# ML estimates for real and hypothetical materials (not simulated directly)

orthorhombic Cs2SnSb2 [No. 72] by ML-r2SCAN+rVV10 => gap slope with pressure -47 meV/GPa
monoclinic Th2TiS6 [No. 12] by ML-r2SCAN+rVV10 => gap slope with pressure -87 meV/GPa
MnBr2·2H2O [C2/m] by ML-r2SCAN+U => gap slope with pressure 39 meV/GPa
Sr6MgZrAs6 [P42/nmc] by ML-r2SCAN+rVV10 => gap slope with pressure -26 meV/GPa
NH4InCl4 [P21] by ML-r2SCAN+rVV10 => gap slope with pressure -9 meV/GPa
monoclinic GdWO3 [No. 14] by ML-r2SCAN+U => gap slope with pressure 3 meV/GPa
triclinic RbSmHP3O10 [No. 2] by ML-r²SCAN (remark: 4f levels left out) => gap slope with pressure 99 meV/GPa
monoclinic C6H4N2O7 [No. 4] by ML-r2SCAN+rVV10 => gap slope with pressure -68 meV/GPa
orthorhombic BaLa2HfN4 [No. 63] by ML-r²SCAN => gap slope with pressure -21 meV/GPa
double perovskite Ca2CoTaO6 by ML-r2SCAN+U => gap slope with pressure 15 meV/GPa
trigonal BiHfAsO6 [No. 163] by ML-r²SCAN => gap slope with pressure -2 meV/GPa
Ba3CI2 [Fddd] by ML-r2SCAN+rVV10 => gap slope with pressure -88 meV/GPa